* orthorhombic Ag2BaSnSe4(001)/rhombohedral GeSb2Te4(0001) interface: ML-r2SCAN+rVV10 (remark: this method failed a lab check) work of separation 0.28 J/m²
* orthorhombic NiGe(101)/rhombohedral ZnGeO3(0001) interface: ML-r2SCAN+rVV10 (remark: this method failed a lab check) work of separation 1.08 J/m²
* hexagonal C(0001)/cubic LaZn(110) interface: ML-r2SCAN+rVV10 (remark: this method failed a lab check) work of separation 0.87 J/m²
* hexagonal Tb(10-11)/cubic GaAs(110) interface: ML-r2SCAN+rVV10 (remark: this method failed a lab check) work of separation 2.43 J/m²
* Fm-3m CaS(100) on Pnma BaCu2Se2(100): ML-r2SCAN+rVV10 (remark: this method failed a lab check) work of separation 0.95 J/m²
* FeSi-type PdGa(100)/face-centered cubic Au(111) interface: ML-r2SCAN+rVV10 (remark: this method failed a lab check) work of separation 2.20 J/m²
* Fm-3m KBr(110) on P21/c XeF4(10-2): ML-r2SCAN+rVV10 (remark: this method failed a lab check) work of separation 0.40 J/m²
* rhombohedral LiPb(11-20)/body-centered cubic Ag3PO4(100) interface: ML-r2SCAN+rVV10 (remark: this method failed a lab check) work of separation 2.00 J/m²
* cubic K2Se(111)/antiperovskite Ti3AlC(100) interface: ML-r2SCAN+rVV10 (remark: this method failed a lab check) work of separation 0.70 J/m²
* cubic InP(100)/cubic Ge(100) interface, lattice match 4: ML-r2SCAN+rVV10 (remark: this method failed a lab check) work of separation 1.90 J/m²
* monoclinic Ga2O3(100)/cubic CsAu(110) interface: ML-r2SCAN+rVV10 (remark: this method failed a lab check) work of separation 0.56 J/m²
* tetragonal TiAlN2(001) [rock salt (100)]/tetragonal Nb5Se4(110) interface: ML-r2SCAN+rVV10 (remark: this method failed a lab check) work of separation 1.46 J/m²
* hexagonal ZnS(10-10) [4H polytype]/orthorhombic YF3(101) interface: ML-r2SCAN+rVV10 (remark: this method failed a lab check) work of separation 0.51 J/m²
* Pnma PtSi(100) on Im-3m Cr(100): ML-r2SCAN+rVV10 (remark: this method failed a lab check) work of separation 3.58 J/m²
* face-centered cubic Ag(100)/rhombohedral ZnGeO3(0001) interface: ML-r2SCAN+rVV10 (remark: this method failed a lab check) work of separation 1.05 J/m²
* monoclinic Pd5B2(100)/monoclinic HfS3(001) interface: ML-r2SCAN+rVV10 (remark: this method failed a lab check) work of separation 1.29 J/m²
* monoclinic TiS3(001)/cubic GaAs(110) interface, lattice match 2: ML-r2SCAN+rVV10 (remark: this method failed a lab check) work of separation 0.26 J/m²
* tetragonal TiAl(001)/trigonal Pr2O2S(0001) interface, lattice match 3: ML-r2SCAN+rVV10 (remark: this method failed a lab check) work of separation 2.23 J/m²
* hexagonal La(0001)/fluorite-type PtIn2(111) interface: ML-r2SCAN+rVV10 (remark: this method failed a lab check) work of separation 2.25 J/m²
* Cmcm SrSn(010) on Pm-3m TiTc(111): ML-r2SCAN+rVV10 (remark: this method failed a lab check) work of separation 2.07 J/m²
* orthorhombic SrSi6N8(010)/kesterite-type Cu2ZnSnS4(100) interface: ML-r2SCAN+rVV10 (remark: this method failed a lab check) work of separation 1.36 J/m²
* body-centered cubic Li(110)/tetragonal PbTiO3(100) interface: ML-r2SCAN+rVV10 (remark: this method failed a lab check) work of separation 2.09 J/m²
* tetragonal HfSiS(001)/cubic perovskite RbCaF3(100) interface: ML-r2SCAN+rVV10 (remark: this method failed a lab check) work of separation 0.35 J/m²
* P4/mmm SrNb4O6(001) on C2/m In2Si2O7(010): ML-r2SCAN+rVV10 (remark: this method failed a lab check) work of separation 1.94 J/m²
* α-Al(111)/M'-type GdTaO4(001) interface: ML-r2SCAN+rVV10 (remark: this method failed a lab check) work of separation 0.95 J/m²
* Fm-3m Co(111) on I-42d CuGaS2(101), fit 2: ML-r2SCAN+rVV10 (remark: this method failed a lab check) work of separation 1.76 J/m²
* cubic TaC(100)/orthorhombic La3TaO7(100) interface: ML-r2SCAN+rVV10 (remark: this method failed a lab check) work of separation 0.70 J/m²
* cubic MgAu(110)/cubic CdTe(110) interface: ML-r2SCAN+rVV10 (remark: this method failed a lab check) work of separation 0.85 J/m²
* Pnma SrRuO3(100) on Fm-3m BaO(100): ML-r2SCAN+rVV10 (remark: this method failed a lab check) work of separation 1.27 J/m²
* Fm-3m RbF(100) on Fm-3m Ir(100): ML-r2SCAN+rVV10 (remark: this method failed a lab check) work of separation 0.58 J/m²
* Fm-3m Al(110) on Pnma SnS(100): ML-r2SCAN+rVV10 (remark: this method failed a lab check) work of separation 0.62 J/m²
* Fm-3m SrSe(100) on Pnnm RuAs2(010): ML-r2SCAN+rVV10 (remark: this method failed a lab check) work of separation 0.47 J/m²